# Approximate values from a learned model for possibly hypothetical materials

[ML-r²SCAN] Sc3GaRh2Au6 (P-3m1, #164): interband ε2 (2 eV) = 18
[ML-r²SCAN] YVGa2Mo7Pd9 (P4/mmm, #123): interband ε2 (2 eV) = 29
[ML-r²SCAN] BaLa2GaTe (P4/mmm, #123): interband ε2 (2 eV) = 12
[ML-r2SCAN+rVV10] YAl4Pd2Pt (P4/mmm, #123): interband ε2 (2 eV) = 9
[ML-r²SCAN] Sn8RhAu2 (C2/m): interband ε2 (2 eV) = 26
[ML-r²SCAN] In2MgPd2Zn2 (C2/m, #12): interband ε2 (2 eV) = 18
[ML-r2SCAN+rVV10] BaHfCu2P2 (P-3m1, #164): interband ε2 (2 eV) = 14
[ML-r2SCAN+rVV10] La4BaTe5 (I4/mmm, #139): interband ε2 (2 eV) = 2.7
[ML-r²SCAN] Mg3Al9Ge2 (Immm): interband ε2 (2 eV) = 35
[ML-r²SCAN] Ba2MgSn2 (C2/m): interband ε2 (2 eV) = 20
[ML-r²SCAN] SrScNi2Ge4 (P-3m1): interband ε2 (2 eV) = 15
[ML-r²SCAN] Sn8GaBi2 (Immm): interband ε2 (2 eV) = 26